formula & space group & system & functional & remark & (-/0) thermodynamic transition level above the valence band edge [eV] \\
\hline
Cu₂ZnSiTe₄ & I-42m & Si-site Al (AlSi) & ML-DFT-HSE06 & further charges may be stable & 0.04 \\
C₇H₆BNO₃ & P2₁/c & H vacancy (VH) & ML-DFT-HSE06 & further charges may be stable & 2.59 \\
Sn₅O₉ & P2/m & Sn-site Cr (CrSn) & ML-r2SCAN with HSE06 band edges & further charges may be stable & 1.26 \\
ZnMo₂O₇ & P2₁ & Zn-site Pd (PdZn) & ML-DD-RSH-CAM & further charges may be stable & 5.95 \\
Cu2CdSiTe2Se2 & Fmm2 & B on Si's site & ML-r2SCAN+rVV10 with HSE06 band edges & further charges may be stable & 0.03 \\
SrLa₂Pd₃S₄ & I-42d & La vacancy (VLa) & ML-DFT-HSE06 & further charges may be stable & 0.15 \\
BaMo₄O₈(PO₄)₂ & I-42m & O-site C (CO) & ML-DD-RSH-CAM & further charges may be stable & 2.92 \\
MgAgSb & I-4c2 & Ag on Sb's site & ML-DD-RSH-CAM & further charges may be stable & 0.00 \\
K2CuSb & Cmcm & Sb on Cu's site & ML-DFT-HSE06 & further charges may be stable & 1.59 \\
SrCa₉Pb₄S₁₄ & I4 & Sr vacancy (VSr) & ML-DFT-HSE06 & further charges may be stable & 0.20 \\
Cu₃TaTe₄ & P-43m & H at an interstitial site (Hᵢ) & ML-r2SCAN+rVV10 with HSE06 band edges & further charges may be stable & 0.81 \\
MgGe2O5 & P-1 & Re on Mg's site & ML-DFT-HSE06 & further charges may be stable & 4.63 \\